Estimates for ideal, clean interfaces

At the ML-predicted r²SCAN+rVV10 level, orthorhombic RuAs2(101)/cubic GaSb(110) shows a separation work of 1.43 J/m².

At the ML-predicted r²SCAN+rVV10 level, P-6m2 MoP(10-10) on I4/mmm Mn2Au(110) shows a separation work of 2.79 J/m².

At the ML-predicted r²SCAN+rVV10 level, P63/mmc Ru(0001) on R-3m PdCoO2(01-15) shows a separation work of 3.23 J/m².

At the ML-predicted r²SCAN+rVV10 level, the TiAl-terminated Ti3AlC(001)–Pt(001) interface (remark: this method has passed no lab check, and failed one on pairs that react) shows an ideal work of separation (W_sep) of 5.28 J/m².

According to ML-predicted r²SCAN+rVV10, Chevrel-phase Mo3Te4(10-11)/D0a Cu3Al(001) has a separation work of 1.18 J/m².

According to ML-predicted r²SCAN+rVV10, cubic VN(100)/cubic Cu3NbSe4(100) (remark: this method failed a lab check: work of separation) has a separation work of 1.02 J/m².

According to ML-predicted r²SCAN+rVV10, cubic Si(110)/trigonal BaMg2As2(0001) has a separation work of 1.08 J/m².

According to ML-predicted r²SCAN+rVV10, cubic MgAu(110)/rhombohedral MgCN2(01-12) (remark: this method failed a lab check: work of separation) has a separation work of 0.54 J/m².

According to ML-predicted r²SCAN+rVV10, tetragonal Hf2Si(001)/tetragonal YSi2(001) has a separation work of 3.98 J/m².

According to ML-predicted r²SCAN+rVV10, monoclinic NbSb2(20-1)/tetragonal TiGa3(101) has a separation work of 2.13 J/m².

According to ML-predicted r²SCAN+rVV10, cubic HfB12(100)/trigonal Rb2PtC2(10-10) (remark: this method failed a lab check: work of separation) has a separation work of 0.72 J/m².

According to ML-predicted r²SCAN+rVV10, Fm-3m TaC(100) on F-43m InSb(100) (remark: this method failed a lab check: work of separation) has a separation work of 1.08 J/m².

At the ML-predicted r²SCAN+rVV10 level, tetragonal Nb3Si(110)/B2 TbZn(110) shows a separation work of 3.03 J/m².

According to ML-predicted r²SCAN+rVV10, Pmc21 AlInN2(010) [wurtzite (10-10)] on Cmc21 SrBi2Ta2O9(110) has a separation work of 1.48 J/m².

According to ML-predicted r²SCAN+rVV10, hexagonal ZnO(11-20)/monoclinic AlGa3N4(010) [wurtzite (11-20)] has a separation work of 3.73 J/m².

At the ML-predicted r²SCAN+rVV10 level, Pnnm CaCl2(110) on I-42d CuInTe2(110) shows a separation work of 0.24 J/m².

According to ML-predicted r²SCAN+rVV10, rhombohedral CuAlO2(01-12)/α-GaGeTe(0001) has a separation work of 0.35 J/m².

According to ML-predicted r²SCAN+rVV10, tetragonal ZrAl3(001)/orthorhombic ScSi(001) has a separation work of 2.06 J/m².

At the ML-predicted r²SCAN+rVV10 level, orthorhombic LaYO3(001)/monoclinic TiS3(001) shows a separation work of 0.61 J/m².

At the ML-predicted r²SCAN+rVV10 level, monoclinic TaAs2(10-1)/face-centered cubic Ni(100) shows a separation work of 2.99 J/m².

At the ML-predicted r²SCAN+rVV10 level, I-42d MgGeP2(001) on R3m BaTiO3(11-20) shows a separation work of 1.17 J/m².

At the ML-predicted r²SCAN+rVV10 level, tetragonal Ta5Si3(101)/CrSi2-type TaGe2(10-11) shows a separation work of 3.52 J/m².

At the ML-predicted r²SCAN+rVV10 level, hexagonal BaAg5(10-10)/tetragonal ZrS(001) shows a separation work of 0.87 J/m².

According to ML-predicted r²SCAN+rVV10, P4/mmm PdHg(101) on Pmn21 Cu2MgSiS4(110) (remark: this method failed a lab check: work of separation) has a separation work of 0.69 J/m².

At the ML-predicted r²SCAN+rVV10 level, trigonal Ta2C(10-10)/trigonal IrGe4(10-11) shows a separation work of 3.74 J/m².

At the ML-predicted r²SCAN+rVV10 level, B1 LiF(100)/rhombohedral KPrS2(10-14) shows a separation work of 0.38 J/m².

According to ML-predicted r²SCAN+rVV10, orthorhombic Y3Ge4(001)/double perovskite Ca3WO6(010) (remark: this method failed a lab check: work of separation) has a separation work of 1.74 J/m².

According to ML-predicted r²SCAN+rVV10, SiO2(100) (P41212)/cubic AlSb(110) has a separation work of 1.76 J/m².

According to ML-predicted r²SCAN+rVV10, P4/mmm TiAl(001) on P63/mmc WS2(0001) (remark: this method failed a lab check: work of separation) has a separation work of 2.09 J/m².

At the ML-predicted r²SCAN+rVV10 level, hexagonal Sc2O2S(0001)/6H SiC(0001)B shows a separation work of 1.46 J/m².

At the ML-predicted r²SCAN+rVV10 level, P21/c TaON(11-1) on Fm-3m KBr(100) shows a separation work of 0.43 J/m².

At the ML-predicted r²SCAN+rVV10 level, monoclinic Ta2Te3(20-1)/trigonal ZrTe2(0001) shows a separation work of 0.27 J/m².